{"compound": "crystalline Zr3Os deposited on Al2O3", "method": "ML-DFT-r2SCAN", "remark": "a learned potential made the glass; this method failed a lab check", "effective work function (EWF) [eV]": 3.7}
{"compound": "largely disordered PbTa on amorphous HfO2", "method": "ML-DFT-r2SCAN", "remark": "a learned potential made the glass; this method failed a lab check", "effective work function (EWF) [eV]": 4.0}
{"compound": "largely disordered CaMo deposited on ZrO2", "method": "ML-DFT-r2SCAN", "remark": "a learned potential made the glass; this method failed a lab check", "effective work function (EWF) [eV]": 3.5}
{"compound": "crystalline Pd3V deposited on Al2O3, with 4.5 O/nm² at the interface", "method": "ML-DFT-r2SCAN", "remark": "a learned potential made the glass; this method failed a lab check", "effective work function (EWF) [eV]": 5.4}
{"compound": "largely disordered AlPt on amorphous Al2O3 with 2 O/nm² between them", "method": "ML-DFT-r2SCAN", "remark": "a learned potential made the glass; this method failed a lab check", "effective work function (EWF) [eV]": 4.4}
{"compound": "PtW deposited on HfO2", "method": "ML-DFT-r2SCAN", "remark": "a learned potential made the glass; this method failed a lab check", "effective work function (EWF) [eV]": 4.4}
{"compound": "NbC deposited on Al2O3, with 7 O/nm² at the interface", "method": "ML-DFT-r2SCAN", "remark": "a learned potential made the glass; this method failed a lab check", "effective work function (EWF) [eV]": 4.6}
{"compound": "crystalline Hf3AlN4 deposited on Al2O3", "method": "ML-DFT-r2SCAN", "remark": "a learned potential made the glass; this method failed a lab check", "effective work function (EWF) [eV]": 4.5}
{"compound": "crystalline HfNbC2 deposited on Al2O3", "method": "ML-DFT-r2SCAN", "remark": "a learned potential made the glass; this method failed a lab check", "effective work function (EWF) [eV]": 3.9}
{"compound": "crystalline Mo3MgN4 on amorphous Al2O3 with 7 O/nm² between them", "method": "ML-DFT-r2SCAN", "remark": "a learned potential made the glass; this method failed a lab check", "effective work function (EWF) [eV]": 5.6}
{"compound": "PdNi deposited on HfO2", "method": "ML-DFT-r2SCAN", "remark": "a learned potential made the glass; this method failed a lab check", "effective work function (EWF) [eV]": 4.6}
{"compound": "crystalline Cr deposited on HfSiO4", "method": "ML-DFT-r2SCAN", "remark": "a learned potential made the glass; this method failed a lab check", "effective work function (EWF) [eV]": 4.3}
{"compound": "Pt3Al deposited on SiO2", "method": "ML-DFT-r2SCAN", "remark": "a learned potential made the glass; this method failed a lab check", "effective work function (EWF) [eV]": 4.9}
{"compound": "Si3Al deposited on Al2O3", "method": "ML-DFT-r2SCAN", "remark": "a learned potential made the glass; this method failed a lab check", "effective work function (EWF) [eV]": 3.8}
{"compound": "Mg3Re on amorphous Al2O3", "method": "ML-DFT-r2SCAN", "remark": "a learned potential made the glass; this method failed a lab check", "effective work function (EWF) [eV]": 3.3}
{"compound": "crystalline Zr3TiN4 on amorphous ZrO2 with 2 O/nm² between them", "method": "ML-DFT-r2SCAN", "remark": "a learned potential made the glass; this method failed a lab check", "effective work function (EWF) [eV]": 3.7}
{"compound": "ScTi on amorphous SiO2", "method": "ML-DFT-r2SCAN", "remark": "a learned potential made the glass; this method failed a lab check", "effective work function (EWF) [eV]": 3.3}
{"compound": "crystalline HfTiC2 on amorphous Al2O3 with 7 O/nm² between them", "method": "ML-DFT-r2SCAN", "remark": "a learned potential made the glass; this method failed a lab check", "effective work function (EWF) [eV]": 4.2}
{"compound": "Al3Cu deposited on HfO2", "method": "ML-DFT-r2SCAN", "remark": "a learned potential made the glass; this method failed a lab check", "effective work function (EWF) [eV]": 3.4}
{"compound": "Zr3Ti on amorphous ZrO2", "method": "ML-DFT-r2SCAN", "remark": "a learned potential made the glass; this method failed a lab check", "effective work function (EWF) [eV]": 3.7}
{"compound": "BeSn deposited on HfO2", "method": "ML-DFT-r2SCAN", "remark": "a learned potential made the glass; this method failed a lab check", "effective work function (EWF) [eV]": 3.7}
{"compound": "largely disordered MoTl deposited on Al2O3", "method": "ML-DFT-r2SCAN", "remark": "a learned potential made the glass; this method failed a lab check", "effective work function (EWF) [eV]": 4.0}
{"compound": "crystalline Be3CoN4 deposited on HfO2, with 7 O/nm² at the interface", "method": "ML-DFT-r2SCAN", "remark": "a learned potential made the glass; this method failed a lab check", "effective work function (EWF) [eV]": 4.8}
{"compound": "LaNb deposited on SiO2", "method": "ML-DFT-r2SCAN", "remark": "a learned potential made the glass; this method failed a lab check", "effective work function (EWF) [eV]": 3.1}